Formula	Space group	Case	Theory	Remark	Result
Ca₃Sn₆Pd₂AuF₁₂	I-4	-	ML-HSE06	-	electronic contribution to the dielectric constant 5.9
LiZnCl₃	C2/m	-	ML-HSE06	-	predicted band gap Eg 6.0 eV
Sc₆As₂P₃Se	P-3	-	ML-r2SCAN	-	intraband plasma frequency 3.1 eV
ZnHfN₂(100) surface	I4₁/amd	-	ML-r²SCAN+rVV10	-	ionization energy 4.1 eV
Ir₅Al₄Si₄	P-43m	-	ML-r2SCAN	-	predicted band gap Eg 0.0 eV
amorphous Sn55Te22Se23	-	-	ML-r2SCAN	a learned potential made the glass	ε(0) 37
W3Ge	Pm-3n	(210) surface	ML-r2SCAN	-	work function 4.6 eV
amorphous Ni59Y28Sr7Si6 oxide	-	-	ML-r²SCAN with HSE06's shift	a learned potential made the glass; this method failed a lab check	predicted Tauc gap energy ET 4.2 eV
I4/mcm CuAl2(110) on Fm-3m Xe(111)	-	-	ML-r²SCAN+rVV10 with HSE06 band edges	this method failed a lab check	Schottky barrier height for electrons 3.2 eV
CaPbS₂(11-26) surface	R-3m	-	ML-r²SCAN+rVV10	-	ionization energy 4.7 eV
Ga₃₃.₃Pb₈.₃O₅₈.₃ glass	-	-	ML-r²SCAN+rVV10	a learned potential made the glass	energy of formation -1.9 eV/atom
Ag₆GaO₈	Immm	-	ML-r²SCAN+U+rVV10	-	shear modulus 22 GPa
La₂₆.₉Si₁₂.₁O₅₄.₄N₆.₇ glass	-	-	ML-r²SCAN with HSE06's shift	a learned potential made the glass; this method failed a lab check	predicted Tauc gap energy ET 4.4 eV
C₁₀H₁₀N₂O₄	P2₁/c	-	ML-r2SCAN	-	isotope-pure κph at room temperature, averaged over directions (BTE, r2SCAN) 1.9 W m-1 K-1
amorphous Al73Ni27 oxynitride with 22% N	-	-	ML-r²SCAN with HSE06's shift	a learned potential made the glass; this method failed a lab check	predicted Tauc gap energy ET 4.0 eV
ZnGa₂O₄(001) covered by TiN(001)	-	-	ML-r²SCAN+rVV10 with HSE06 band edges	-	Schottky barrier height for electrons 0.0 eV